HgCoCrO4 (P4122), at 300 K by ML-r2SCAN+U → kL (no isotope scattering) 8 W m-1 K-1
amorphous Zr42Mo35Hf8Ir15 by ML-r²SCAN (remark: a learned potential made the glass) → energy of formation ΔEf -0.1 eV/atom
orthorhombic MnScInS4 (#74) by ML-r²SCAN → shear modulus of elasticity 29 GPa
amorphous Fe0.66Mo0.1Hf0.1B0.14 by ML-r²SCAN (remark: a learned potential made the glass) → energy of formation ΔEf 0.1 eV/atom